Surrogate-model predictions

{"compound": "platinum(100)/tungsten monoboride (001) junction", "method": "estimated r2SCAN+rVV10", "W_sep [J/m^2]": 4.8}
{"compound": "chrome carbide (001)/dicalcium aluminate (010) junction", "method": "estimated r2SCAN+rVV10", "remark": "this method failed a lab check: work of separation", "W_sep [J/m^2]": 2.1}
{"compound": "yttrium hexaboride (110)/titanium(0001) junction", "method": "estimated r2SCAN+rVV10", "W_sep [J/m^2]": 4.5}
{"compound": "LaGa2(10-12)/vanadium aluminum carbide (0001) junction", "method": "estimated r2SCAN+rVV10", "W_sep [J/m^2]": 3.3}
{"compound": "platinum(110)/LaCuO3(01-12) junction", "method": "estimated r2SCAN+rVV10", "W_sep [J/m^2]": 3}
{"compound": "niobium(111)/indium monosulfide (101) junction", "method": "estimated r2SCAN+rVV10", "remark": "this method failed a lab check: work of separation", "W_sep [J/m^2]": 3.1}
{"compound": "lithium(110) on PtCoO2(11−20)", "method": "estimated r2SCAN+rVV10", "remark": "this method has passed no lab check, and failed one on pairs that react", "W_sep [J/m^2]": 2.8}
{"compound": "pentamolybdenum trisilicide (100)/Mn2Au(001) junction", "method": "estimated r2SCAN+rVV10", "W_sep [J/m^2]": 4.2}
{"compound": "P4/mmm CuAu(110) on P4/mbm YB4(110)", "method": "estimated r2SCAN+rVV10", "W_sep [J/m^2]": 3.2}
{"compound": "cerium(001) on Mo-terminated dimolybdenum boride (001)", "method": "estimated r2SCAN+rVV10", "remark": "this method has passed no lab check, and failed one on pairs that react", "W_sep [J/m^2]": 3.7}
{"compound": "Pca21 Bi2MoO6(100) on Aem2 Bi2TeO5(100)", "method": "estimated r2SCAN+rVV10", "W_sep [J/m^2]": 0.5}
{"compound": "Pm-3m CuAu3(111) on Fm-3m Pt(111)", "method": "estimated r2SCAN+rVV10", "W_sep [J/m^2]": 3.3}
{"compound": "LiPb(10-11)/zinc germanium nitride (100) junction", "method": "estimated r2SCAN+rVV10", "remark": "this method failed a lab check: work of separation", "W_sep [J/m^2]": 1.9}
{"compound": "BaNbO3(100)/titanium monoxide (201) junction", "method": "estimated r2SCAN+rVV10", "W_sep [J/m^2]": 2.8}
{"compound": "praseodymium oxysulfide (01-11)/barium hydride (100) junction", "method": "estimated r2SCAN+rVV10", "W_sep [J/m^2]": 0.9}
{"compound": "magnesium ditelluride (100)/K2PtS2(001) junction", "method": "estimated r2SCAN+rVV10", "W_sep [J/m^2]": 0.3}
{"compound": "titanium nitride (001) on ruthenium dioxide (101)", "method": "estimated r2SCAN+rVV10", "remark": "this method has passed no lab check, and failed one on pairs that react", "W_sep [J/m^2]": 2.5}
{"compound": "iron(II,III) oxide (100)/zinc-blende boron nitride (100) junction", "method": "estimated r2SCAN+rVV10", "remark": "this method failed a lab check: work of separation", "W_sep [J/m^2]": 2}
{"compound": "cobalt(0001) on Al-terminated Nb2AlC(0001)", "method": "estimated r2SCAN+rVV10", "remark": "this method has passed no lab check, and failed one on pairs that react", "W_sep [J/m^2]": 4}
{"compound": "hexagonal lanthanum(0001)/CuMnAs(100) junction", "method": "estimated r2SCAN+rVV10", "W_sep [J/m^2]": 2.6}
{"compound": "gallium arsenide (110)/HoNiSb(110) junction", "method": "estimated r2SCAN+rVV10", "W_sep [J/m^2]": 1.3}
{"compound": "Pnma HfSi(110) on P-62m Pt2Ge(10-10)", "method": "estimated r2SCAN+rVV10", "W_sep [J/m^2]": 3.6}
{"compound": "Fm-3m Rh2P(111) on Cmcm VB(001)", "method": "estimated r2SCAN+rVV10", "W_sep [J/m^2]": 3.8}
{"compound": "YCu5(10-10)/nickel monosilicide (111) junction", "method": "estimated r2SCAN+rVV10", "W_sep [J/m^2]": 3.3}
{"compound": "I4/mmm Pt2Si(100) on Fd-3m LaRh2(100)", "method": "estimated r2SCAN+rVV10", "W_sep [J/m^2]": 3.2}
{"compound": "copper(I) bromide (110)/BiAlO3(11-20) junction", "method": "estimated r2SCAN+rVV10", "W_sep [J/m^2]": 0.8}
{"compound": "P42/mnm Ti2N(111) on Pn-3m SiC2N4(110)", "method": "estimated r2SCAN+rVV10", "remark": "this method failed a lab check: work of separation", "W_sep [J/m^2]": 1.2}
{"compound": "P42/mnm MgH2(110) on I-42d CdGeAs2(101)", "method": "estimated r2SCAN+rVV10", "W_sep [J/m^2]": 0.5}
{"compound": "red lead (110)/t-HfO2(101) junction", "method": "estimated r2SCAN+rVV10", "W_sep [J/m^2]": 0.7}
{"compound": "tantalum(110)/Nb3Se4(11-20) junction", "method": "estimated r2SCAN+rVV10", "W_sep [J/m^2]": 2.3}
{"compound": "CaAg(001)/ZrW2(100) junction", "method": "estimated r2SCAN+rVV10", "W_sep [J/m^2]": 2.5}
{"compound": "P4/nmm LaOF(100) on Pm-3m KMgF3(100)", "method": "estimated r2SCAN+rVV10", "W_sep [J/m^2]": 1.2}